Estimates for ideal, clean interfaces

surrogate r2SCAN+rVV10 run on KYS2 (10-14)/Ba2CaWO6 (110) interface finished: work of separation per unit area = 1.27 J/m^2